Estimates from a network trained on simulations for known or invented materials (not calculations).

With ML-r2SCAN+rVV10 with HSE06 band edges, we obtain for 1L BiOBr supported on Nb(110) (remark: this method failed a lab check) a barrier height Φ_Bn of -0.67 eV. With ML-r2SCAN+rVV10 with HSE06 band edges, we obtain for 1L ZrSe2 supported on Rh(111) (remark: this method failed a lab check) a barrier height Φ_Bn of 0.41 eV. Calculations on 1L h-BN supported on IrTe2 with ML-r2SCAN+rVV10 with HSE06 band edges (remark: this method failed a lab check) yield a barrier height Φ_Bn of 3.79 eV. With ML-r2SCAN+rVV10 with HSE06 band edges, we obtain for 1L PtTe2 supported on Ru(11-20) (remark: this method failed a lab check) a barrier height Φ_Bn of 1.21 eV. With ML-r2SCAN+rVV10 with HSE06 band edges, we obtain for 1L WSi2N4 supported on Pt(110) (remark: this method failed a lab check) a barrier height Φ_Bn of 1.07 eV. Calculations on 1L HfSe2 supported on Co(0001) with ML-r2SCAN+rVV10 with HSE06 band edges (remark: this method failed a lab check) yield a barrier height Φ_Bn of 0.20 eV. Calculations on 1L GeS supported on CoSi2(111) with ML-r2SCAN+rVV10 with HSE06 band edges (remark: this method failed a lab check) yield a barrier height Φ_Bn of 1.29 eV. With ML-r2SCAN+rVV10 with HSE06 band edges, we obtain for 1L GeSe supported on Bi(0001) (remark: this method failed a lab check) a barrier height Φ_Bn of 0.96 eV. With ML-r2SCAN+rVV10 with HSE06 band edges, we obtain for 1L WSi2N4 supported on Ti2CCl2 (remark: this method failed a lab check) a barrier height Φ_Bn of 2.00 eV. With ML-r2SCAN+rVV10 with HSE06 band edges, we obtain for monolayer GaSe on Ir(100) (remark: this method failed a lab check) a barrier height Φ_Bn of 1.11 eV. Calculations on monolayer HfSe2 on Ni(111) with ML-r2SCAN+rVV10 with HSE06 band edges (remark: this method failed a lab check) yield a barrier height Φ_Bn of 0.23 eV. Calculations on 1L MoSSe (Se side down) supported on IrTe2 with ML-r2SCAN+rVV10 with HSE06 band edges (remark: this method failed a lab check) yield a barrier height Φ_Bn of 1.16 eV. Calculations on 1L ZrS3 supported on TaN(100) with ML-r2SCAN+rVV10 with HSE06 band edges (remark: this method failed a lab check) yield a barrier height Φ_Bn of 0.06 eV. Calculations on 1L GaSe supported on NbS2 with ML-r2SCAN+rVV10 with HSE06 band edges (remark: this method failed a lab check) yield a barrier height Φ_Bn of 2.46 eV. With ML-r2SCAN+rVV10 with HSE06 band edges, we obtain for 1L MoSSe (Se side down) supported on Sc(0001) (remark: this method failed a lab check) a barrier height Φ_Bn of 0.68 eV. Calculations on 1L α-In2Se3 (octahedral In down) supported on Ga(010) with ML-r2SCAN+rVV10 with HSE06 band edges (remark: this method failed a lab check) yield a barrier height Φ_Bn of -0.27 eV. With ML-r2SCAN+rVV10 with HSE06 band edges, we obtain for 1L ZrS2 supported on RuO2(110) (remark: this method failed a lab check) a barrier height Φ_Bn of 0.60 eV. Calculations on 1L Sb2Te3 supported on Y(0001) with ML-r2SCAN+rVV10 with HSE06 band edges (remark: this method failed a lab check) yield a barrier height Φ_Bn of -0.13 eV. With ML-r2SCAN+rVV10 with HSE06 band edges, we obtain for 1L GaTe supported on Pb(110) (remark: this method failed a lab check) a barrier height Φ_Bn of 0.43 eV. Calculations on 1L BiOBr supported on Fe(110) with ML-r2SCAN+rVV10 with HSE06 band edges (remark: this method failed a lab check) yield a barrier height Φ_Bn of -0.56 eV. Calculations on monolayer HfS2 on Zr(0001) with ML-r2SCAN+rVV10 with HSE06 band edges (remark: this method failed a lab check) yield a barrier height Φ_Bn of 0.45 eV. With ML-r2SCAN+rVV10 with HSE06 band edges, we obtain for 1L PbI2 supported on ZrSiS (remark: this method failed a lab check) a barrier height Φ_Bn of 0.59 eV. With ML-r2SCAN+rVV10 with HSE06 band edges, we obtain for 1L InSe supported on HfN(100) (remark: this method failed a lab check) a barrier height Φ_Bn of 0.43 eV. With ML-r2SCAN+rVV10 with HSE06 band edges, we obtain for 1L HfS2 supported on Ir(111) (remark: this method failed a lab check) a barrier height Φ_Bn of 0.58 eV. Calculations on monolayer MoTe2 on HfTe2 with ML-r2SCAN+rVV10 with HSE06 band edges (remark: this method failed a lab check) yield a barrier height Φ_Bn of 1.10 eV. With ML-r2SCAN+rVV10 with HSE06 band edges, we obtain for 1L PtSe2 supported on Co(10-10) (remark: this method failed a lab check) a barrier height Φ_Bn of 1.10 eV. Calculations on 1L PtTe2 supported on TiSe2 with ML-r2SCAN+rVV10 with HSE06 band edges (remark: this method failed a lab check) yield a barrier height Φ_Bn of 0.98 eV. Calculations on monolayer SnO on PtTe with ML-r2SCAN+rVV10 with HSE06 band edges (remark: this method failed a lab check) yield a barrier height Φ_Bn of 2.38 eV. Calculations on monolayer HfS2 on Ru(0001) with ML-r2SCAN+rVV10 with HSE06 band edges (remark: this method failed a lab check) yield a barrier height Φ_Bn of 0.41 eV. With ML-r2SCAN+rVV10 with HSE06 band edges, we obtain for 1L BiOI supported on RuAl(110) (remark: this method failed a lab check) a barrier height Φ_Bn of -0.47 eV. Calculations on 1L antimonene supported on Pb(110) with ML-r2SCAN+rVV10 with HSE06 band edges (remark: this method failed a lab check) yield a barrier height Φ_Bn of 0.64 eV. Calculations on 1L PtS2 supported on Ru(10-10) with ML-r2SCAN+rVV10 with HSE06 band edges (remark: this method failed a lab check) yield a barrier height Φ_Bn of 1.60 eV.